Neural-network predictions for possibly hypothetical materials.

compound, space group, functional, interband contribution to ε_2 at 0.75 eV
orthorhombic Nb8GaGe7As8, #25, ML-DFT-r2SCAN, 18.4